The room-temperature ML-estimated thermal expansion coefficient α of Ni7Pt is 9 10⁻⁶/K.